Surrogate-model predictions for real and hypothetical materials (not calculations)

ML-DFT-r2SCAN gives the (11-22) facet of GaPbNaF6 (P312) a surface energy σ of 0.44 J/m2.
ML-DFT-r2SCAN gives the (130) surface of Ti8BAu5C5 (Cmcm) a surface energy σ of 1.73 J/m2.
ML-DFT-r2SCAN gives the (041) facet of Sn2Li4H (Cmmm) a surface energy σ of 0.53 J/m2.
ML-DFT-r2SCAN predicts that the (0001) facet of AlMgSc (P-6m2) has a surface energy σ of 1.19 J/m2.
ML-DFT-r2SCAN gives the (121) facet of Ca2LiKH2F4 (Immm) a surface energy σ of 0.47 J/m2.
ML-DFT-r2SCAN predicts that the (001) facet of Ru2PrP2 (I4/mmm) has a surface energy σ of 1.05 J/m2.
ML-r²SCAN+rVV10 predicts that the (211) facet of PbVRu2 (Fm-3m) has a surface energy σ of 1.69 J/m2.
ML-DFT-r2SCAN predicts that the (312) facet of Al4TlSb5 (I-4) has a surface energy σ of 0.58 J/m2.
ML-DFT-r2SCAN predicts that the (0001) surface of FrK2Sc(PO4)2 (P63/m) has a surface energy σ of 0.46 J/m2.
ML-DFT-r2SCAN gives the (031) facet of Ta3Ti3B4 (Amm2) a surface energy σ of 3.12 J/m2.
ML-DFT-r2SCAN predicts that the (012) facet of BaSiAsP (I212121) has a surface energy σ of 0.63 J/m2.
ML-DFT-r2SCAN predicts that the (111) facet of Rh7Ti3 (C2/m) has a surface energy σ of 2.57 J/m2.
ML-DFT-r2SCAN gives the (100) surface of Zr4Sc4CuN7 (Pc) a surface energy σ of 1.44 J/m2.
ML-DFT-r2SCAN gives the (20-1) facet of Fe16Rb4GeTe19 (C2) a surface energy σ of 0.16 J/m2.
ML-DFT-PBEsol gives the (110) facet of Al2Fe6C (P4/mmm) a surface energy σ of 2.71 J/m2.
ML-DFT-r2SCAN gives the (10-17) facet of Ta2Hf2C3 (R-3m) a surface energy σ of 2.11 J/m2.
ML-DFT-r2SCAN predicts that the (001) facet of Ga2BeSiN4 (I-42m) has a surface energy σ of 2.86 J/m2.
ML-DFT-r2SCAN predicts that the (01-12) surface of CdLu2TiO6 (R3) has a surface energy σ of 1.21 J/m2.
ML-DFT-r2SCAN predicts that the (110) facet of ReAgTa2 (Fm-3m) has a surface energy σ of 2.30 J/m2.
ML-DFT-r2SCAN gives the (102) facet of CoV2H6 (I4/mmm) a surface energy σ of 1.13 J/m2.
ML-DFT-r2SCAN gives the (102) facet of HgMgSe2 (I-42d) a surface energy σ of 0.37 J/m2.
ML-DFT-r2SCAN predicts that the (100) facet of MgCsBr3 (Pnma) has a surface energy σ of 0.20 J/m2.
ML-r²SCAN+rVV10 predicts that the (112) facet of GaMg2AgS4 (I-42m) has a surface energy σ of 0.82 J/m2.
ML-DFT-r2SCAN gives the (103) facet of PtIrRhMn (Pmmm) a surface energy σ of 2.33 J/m2.